Surrogate-model predictions

the tantalum carbide (100)/dimolybdenum nitride (101) interface was studied in surrogate r2SCAN+rVV10, where its separation work equals 3.5 J/m². the monoclinic bismuth vanadate (010)/barium triselenide (001) interface was studied in surrogate r2SCAN+rVV10, where its separation work equals 0.5 J/m². silver(111)/B-terminated yttrium diboride (0001) was studied in surrogate r2SCAN+rVV10 (remark: this method has passed no lab check, and failed one on pairs that react), where its ideal work of separation (W<sub>sep</sub>) equals 3 J/m². Within surrogate r2SCAN+rVV10, P-3m1 MgO2H2(0001) on P-3m1 Rb2PtC2(11-20) is found to have a separation work of 0.5 J/m². the zirconium(10-10)/body-centered cubic tungsten(110) interface was studied in surrogate r2SCAN+rVV10, where its separation work equals 4.9 J/m². Within surrogate r2SCAN+rVV10, the gallium arsenide (110)/Ba<sub>3</sub>P<sub>4</sub>(010) interface is found to have a separation work of 0.8 J/m². Within surrogate r2SCAN+rVV10, barium(110)/Si-terminated titanium silicon carbide (0001) (remark: this method has passed no lab check, and failed one on pairs that react) is found to have an ideal work of separation (W<sub>sep</sub>) of 2.4 J/m². Within surrogate r2SCAN+rVV10, the manganese(II) fluoride (100)/SrMg<sub>2</sub>Bi<sub>2</sub>(0001) interface is found to have a separation work of 0.8 J/m². Within surrogate r2SCAN+rVV10, the Zr<sub>9</sub>S<sub>2</sub>(001)/β-Co(100) interface is found to have a separation work of 4 J/m². the SrCaSn(001)/calcium sulfide (100) interface was studied in surrogate r2SCAN+rVV10, where its separation work equals 0.6 J/m². the palladium(100)/tungsten carbide (10-10) interface was studied in surrogate r2SCAN+rVV10, where its separation work equals 4.2 J/m². the scandium monotelluride (10-11)/aluminum(100) interface was studied in surrogate r2SCAN+rVV10, where its separation work equals 1.7 J/m².